| crystal | symmetry | case | functional | remark | result |
|---|---|---|---|---|---|
| francium manganese chloride Fr₄MnCl₆ | I4/mmm, No. 139 | Fr-on-Mn antisite defect | ML-DFT-HSE06 | further charges may be stable | (0/-) thermodynamic transition level above the valence band edge 1.7 eV |
| Ti6MoRh7 | R-3 | (11-20) surface | ML-DFT-r2SCAN | - | E_surf 2.2 J/m² |
| InBO3 | R-3c | C on O's site | ML-r²SCAN with HSE06 band edges | further charges may be stable | (+/0) thermodynamic transition level above the valence band edge 2.7 eV |
| TaN (112̄0) (ε-TaN type)/Pb (111) interface | - | - | ML-r²SCAN+rVV10 | this method failed a lab check | work of separation 0.9 J/m² |
| M′-fergusonite-type YTaO₄ (1̄11)/Ir (111) interface | - | - | ML-r²SCAN+rVV10 with HSE06 band edges | - | n-type Schottky barrier height 2.4 eV |
| ScAl8InBi2Sb8 | Cm | at 300 K | ML-DFT-r2SCAN | - | lattice thermal conductivity κ_pure of isotopically pure material 10 W/m·K |
| largely disordered MnMo gate on a-HfSiO₄, with 2 interfacial O atoms per nm² | - | - | ML-DFT-r2SCAN | a learned potential made the glass; this method failed a lab check | effective work function (EWF) 4.4 eV |
| LaSc₀.₂₅Al₀.₇₅O₃/Sr₀.₅Ba₀.₅TiO₃ heterojunction, strained to SmScO₃ (001) | - | - | an ML model of a dielectric-dependent hybrid + SOC | this method failed a lab check | ΔEc (Ba₀.₅Sr₀.₅TiO₃ relative to LaAl₀.₇₅Sc₀.₂₅O₃) -2.4 eV |